Estimated by a model fitted to DFT

At the surrogate HSE06 level, the C_Hf-Li_i complex in monoclinic HfO2 (remark: shallow levels aren't counted) shows a E(-3/-5) − E_VBM of 5.5 eV.
According to surrogate HSE06, vacancy-assisted I on O sites (with V_O) in charge state +3 in rutile GeO2 has a long-range migration barrier of 2.95 eV.
At the ML-predicted HSE06 level, the As_Si substitutional defect directly beside the Fe_Si substitutional defect in α-quartz SiO2 (remark: shallow levels aren't counted) shows a 0/-2 level, VBM-referenced of 5.34 eV.
According to ML-HSE06, the Ca_Ga-Zr_Ga pair in wurtzite GaN has a binding energy at E_F = the conduction band's bottom of 0.56 eV.
At the ML-estimated HSE06 level, one Be atom in place of a host B atom adjacent to Sb at a site normally held by B in cubic BN (remark: shallow levels aren't counted) shows a transition level above valence band (+1/0) of 4.45 eV.
According to surrogate r2SCAN, Zn atom at an interstitial site, q = 0 in Si3N4 (β-phase) has a migration barrier of 0.09 eV.
At the ML-HSE06 level, a nearest-neighbor pair of a F atom at an interstitial site and Cl substituting for O in β-Ga2O3 shows a pair binding energy for a Fermi level at the conduction band's bottom of 0.88 eV.
At the ML-predicted HSE06 level, Hf occupying one Al site and Ga occupying one Al site on neighbouring sites in rhombohedral LaAlO3 in R-3c (remark: shallow levels aren't counted) shows a transition level below conduction band (+2/+1) of 5.31 eV.
At the estimated HSE06 level, the Re_Zn-Ni_i pair in zinc-blende ZnTe (remark: shallow levels aren't counted) shows a CBM-referenced depth of ε(0/-1) of 0.48 eV.
According to estimated HSE06, interstitial N and Pt at a site normally held by Si side by side in diamond cubic Si (remark: shallow levels aren't counted) has a transition level for +1/0 relative to the VBM of 0.34 eV.
At the estimated HSE06 level, Cl in place of one Se atom paired with a P_Se substitution in zinc-blende ZnSe in F-43m shows a neutral-state association energy of 2.68 eV.
According to ML-estimated HSE06, substitutional Ta on the In site paired with S at a site normally held by O at nearest-neighbour distance in bixbyite In2O3 in Ia-3 (remark: shallow levels aren't counted) has a transition level above valence band (+8/+4) of 0.35 eV.
According to ML-r2SCAN, the interstitial Co atom, q = -1 in La2O3 (hexagonal) has a kinetic barrier to long-range diffusion of 0.94 eV.
At the ML-estimated HSE06 level, N on O's site next to a vacancy of N in orthorhombic Si2N2O (remark: shallow levels aren't counted) shows a transition level above valence band (+1/0) of 1.18 eV.
At the surrogate HSE06 level, Cl at a S site paired with I at a S site in bulk 2H-MoS2 shows an energy gain upon Cl_S(0) + I_S(+1) → Cl_S–I_S(+1) of 0.01 eV.
At the estimated HSE06 level, Ta on Ga's site next to Zr on Ga's site in zinc-blende GaAs (remark: shallow levels aren't counted) shows a +2/+1 charge-state transition energy above the VBM of 0.59 eV.
At the ML-r2SCAN level, Ru interstitial in the +1 charge state in tetragonal ZrO2 shows an activation energy for migration of 2.23 eV.
At the ML-estimated HSE06 level, a complex of an extra, interstitial Li atom and an extra, interstitial N atom in α-Al2O3 in R-3c (remark: shallow levels aren't counted) shows a ε(+1/0) − E_V of 2.99 eV.
At the ML-predicted HSE06 level, B on Ga's site next to Nb on In's site in InGaZnO4 in P2/m (an ordered alloy) shows a binding energy with pair and constituents neutral of 0.17 eV.
According to ML-predicted HSE06, substitutional Cl on the C site with an extra Cu atom between lattice sites as its nearest neighbour in 3C-SiC in F-43m has a binding energy of the pair in charge state 0 of 1.41 eV.
According to ML-estimated r2SCAN, N migration by the interstitial mechanism in Cu2O in Pn-3m (cuprite, charge +3) has a migration barrier of 1.04 eV.
At the ML-predicted HSE06 level, substitutional Re on the Hf site directly beside the Hf_O substitutional defect in hafnon (HfSiO4) (remark: shallow levels aren't counted) shows a ε(-2/-3) referenced to the valence band edge of 6.23 eV.
According to estimated HSE06, Al on Mg's site next to Zr on Mg's site in rock-salt MgO (remark: shallow levels aren't counted) has a transition level below conduction band (+3/+2) of 2.19 eV.
At the surrogate HSE06 level, a complex of a single P atom replacing O and a single Al atom replacing Zn at nearest-neighbour separation in zincite (ZnO) (remark: shallow levels aren't counted) shows a +2/+1 level, VBM-referenced of 0.41 eV.
At the estimated r2SCAN level, Ca_i [+2] in bulk 2H-WSe2 shows a diffusion barrier of 1.51 eV.
At the surrogate HSE06 level, a complex of C occupying one Te site and an extra Li atom between lattice sites at nearest-neighbour separation in zinc-blende CdTe in F-43m shows a binding energy (positive if they attract) (C_Te(-2) + Li_i(+1) → C_Te–Li_i(-1)) of 0.84 eV.
At the ML-estimated HSE06 level, the first-neighbour pair formed by one Ta atom in place of a host Be atom and the Li_i defect in wurtzite BeO in P63mc shows a binding energy with pair and constituents neutral of 2.93 eV.
At the surrogate HSE06 level, a complex of Na in place of one Hf atom and Y substituting for Hf in Hf0.5Zr0.5O2 in hafnia's polar orthorhombic form, with Hf and Zr in alternate (001) planes (remark: shallow levels aren't counted) shows a thermodynamic +1/0 level above the valence band of 0.6 eV.
At the ML-estimated HSE06 level, a Mo atom occupying a Ca site paired with an extra, interstitial N atom in α-CaF2 shows a Fermi-level-dependent binding energy at the conduction band's bottom of 0.05 eV.
According to surrogate HSE06, a single H interstitial directly beside B on the W sublattice in bulk 2H-WS2 has a fixed-charge binding energy (q = -1) of 2.07 eV.
According to surrogate r2SCAN, vacancy-mediated Cd_B (V_B partner) [+2] in BAs in F-43m (zinc-blende) has an activation energy for migration of 3.48 eV.
According to estimated r2SCAN, Br migration by the interstitial mechanism in Sc2O3 in Ia-3 (bixbyite, charge -1) has a migration barrier of 1.69 eV.